* SnGe₂Si₃ in No. 164: ML-DFT-HSE06 predicted band gap E_g 0.27 eV
* Si₃Ag₃Sn₂GeP₉ in No. 10: ML-DFT-HSE06 predicted band gap E_g 0.35 eV